Machine-learning estimates, not calculations

With estimated r2SCAN, we obtain for Mo on Zr moving with a neighbouring V_Zr in charge state -2 in ZrO2 (monoclinic) a long-range migration barrier of 3.34 eV.
With ML-predicted r2SCAN, we obtain for Bi_Si + V_Si complex in charge state -1 in SiC (4H) an activation energy for migration of 4.13 eV.
Calculations on Au substituting Rh and migrating via a Rh vacancy in fcc Rh with estimated r2SCAN yield a migration barrier of 1.82 eV.
Calculations on Ar_int in the 0 charge state in rhombohedral YOF with ML-predicted r2SCAN yield a migration energy of 1.27 eV.
With ML-predicted HSE06, we obtain for interstitial Ru, q = +2 in zinc-blende GaP a kinetic barrier to long-range diffusion of 1.43 eV.
With ML-estimated r2SCAN, we obtain for Al on the N site paired with a N vacancy in WC-type TaN a migration barrier of 5.15 eV.
With surrogate r2SCAN, we obtain for Te migration by the interstitial mechanism in AlAs (F-43m) (zinc-blende, charge +2) a hopping barrier for long-range diffusion of 1.51 eV.
Calculations on Pd on interstitial sites carrying total charge +1 in monoclinic HfO2 with surrogate r2SCAN yield a kinetic barrier to long-range diffusion of 2.87 eV.